crystal; space group; case; functional; remark; result
Gd2AgSnO6; P2_1/c; -; ML-r2SCAN; -; m_h* 3.17 m0
Mn3LiS; Pm-3m; (110) surface; ML-r2SCAN; -; E_surf 0.90 J m⁻²
In5Pd2Zn4; Pm-3m; -; ML-r2SCAN; -; ΔH_f -0.20 eV/atom
Ni5O8; P-1; -; ML-r2SCAN+U; -; m_h* 2.97 m0
RbZnSb; P6_3/mmc; -; ML-r2SCAN+rVV10; -; m_h* 0.323 m0
IrGa on top of Ge(110); -; -; ML-r2SCAN; -; γ_int 0.57 J m⁻²
Im-3m Ta(110) on P63/mmc Be(10-11); -; -; ML-r2SCAN+rVV10; this method failed a lab check; interfacial work of separation 4.32 J m⁻²
HgCaO2(101) slab; C2/m; -; ML-r2SCAN; -; E_vac − E_VBM 5.29 eV
CeNi5In; P6_3/mmc; -; ML-r2SCAN; -; ΔH_f -0.28 eV/atom
Fm-3m CaO(100) on F-43m InP(100); -; -; ML-r2SCAN+rVV10 with HSE06 band edges; -; valence band lineup (film measured from the substrate) -1.99 eV
HgF2·H2O; P2_1/c; -; ML-r2SCAN and r2SCAN+rVV10; -; high-frequency dielectric constant 2.97
YLa/a-HfO2, with 4.5 interfacial O atoms per nm²; -; -; ML-r2SCAN; "a learned potential made the glass; this method failed a lab check"; EWF 3.31 eV
Na2PtSe2; Cmc2_1; As-on-Se substitution (AsSe); ML-HSE06; further charges may be stable; (0/-1) CTL above the VBM 1.10 eV
rock salt-structured TiN(110)–Ni(111) interface; -; -; ML-r2SCAN+rVV10; this method failed a lab check; interfacial work of separation 3.60 J m⁻²
Ru2AlC; P6_3/mmc; -; ML-r2SCAN; -; α_V/3 at room temperature 7.2 ppm/K
LaCe3Y2RuBr4O11; P1; -; ML-r2SCAN; -; m_h* 4.1 m0
a-Se-Ge-Sb-S (14 at.% Ge, 11 at.% Sb and 9 at.% S, balance Se); -; -; ML-r2SCAN+D3; a learned potential made the glass; predicted band gap excluding tail states 1.63 eV
La2Mg2Zn5AgPt4; I-4m2; -; ML-r2SCAN; -; ω_p 4.30 eV
SrThO3; I-4m2; neutral O vacancy, O-rich; ML-r2SCAN; -; formation energy 6.78 eV
TiSi2 on top of GaN(10-10); -; -; ML-r2SCAN with HSE06 band edges; this method failed a lab check; n-type barrier height 0.59 eV
SnSe2; P2_1/c; antisite Sn on the Se sublattice (SnSe); ML-HSE06; further charges may be stable; (0/-1) CTL above the VBM 1.61 eV
a-SiCaON (31.3 at.% Si, 7.8 at.% Ca, 42 at.% O and 18.9 at.% N); -; -; ML-r2SCAN; a learned potential made the glass; predicted energy gap including band tails 3.54 eV
SnIn3; P-4m2; (210) surface; ML-r2SCAN+rVV10; -; E_surf 0.56 J m⁻²
Mg4TeSe2S; Pmm2; -; ML-HSE06; -; predicted bandgap energy 2.89 eV
Li3Sr2US6; C2/m; -; ML-r2SCAN, quasi-harmonic to first order; -; α_V/3 at room temperature (r2SCAN) 23.2 ppm/K
a-ZTO (Zn:Sn = 55:45); -; -; ML-r2SCAN+rVV10; a learned potential made the glass; per-atom formation energy -1.67 eV/atom
amorphous SiO2–HfO2 dielectric stack incorporating a layer of U–Sr–O with cation fractions of 75% U and 25% Sr; -; -; ML-r2SCAN; "a learned potential made the glass; this method failed a lab check; the HfO2 is largely crystalline"; ΔV_T -0.350 V
TiNbIn; P6_3/mmc; -; ML-r2SCAN; -; ω_p 2.82 eV
C10H9ClAs4O; P-1; -; ML-r2SCAN+rVV10; -; conduction-band effective mass 3.1 m0
Li4SrAs2; R-3m; Sm on Sr's site, in the growth that favours it most; ML-r2SCAN with HSE06 band edges; further charges may be stable; defect formation energy at mid-gap 0.00 eV
Mo3Lu on amorphous SiO2; -; -; ML-r2SCAN; a learned potential made the glass; unrelaxed work of separation 2.36 J m⁻²
CuFeGeS4; Imma; at 300 K; ML-r2SCAN; -; κ_L (isotopically pure) 6.9 W m-1 K-1